Estimates from a network trained on simulations for materials that may not exist

Sb (No. 166), dilute W solute / ML-r²SCAN+rVV10 / solution enthalpy referenced to the pure solute element: 3.23 eV